README: all listed values are machine-learned estimates of what the stated method would give and should not be cited as calculations or measurements. Some random noise has been added.

The ML-HSE06 result for the binding energy of one F atom in place of a host O atom paired with Ba occupying one Si site at nearest-neighbour distance in α-quartz SiO2 (remark: all defects neutral) is 7.3 eV.
The pairing energy (isolated neutral defects minus neutral pair, positive if bound) obtained with ML-HSE06 for the nearest-neighbour configuration of a single Be atom replacing Ga and the Sc-on-In substitution in InGaZnO4 is 0.31 eV.
For Br on the O sublattice with C at a site normally held by O as its nearest neighbour in TiO2 (P42/mnm), we find the ML-HSE06 pair binding strength (energy by which the neutral pair lies below its separate neutral constituents) to be 1.89 eV.
For the nearest-neighbour pair of a single C interstitial and C at an interstitial site in 4H-SiC (remark: all defects neutral), we find the ML-HSE06 binding energy to be 2.2 eV.
The ML-HSE06 result for the neutral-pair binding energy (positive when the pair is more stable than its separate neutral parts) of rutile TiO2 with the Ti vacancy sitting right next to Pt occupying one Ti site is 0.7 eV.
Note on the nearest-neighbour configuration of a single Ca atom replacing Si and a single Li interstitial in 4H-SiC: binding energy (drop in energy from two distant neutral defects to one neutral pair) with ML-HSE06 is 2.5 eV.
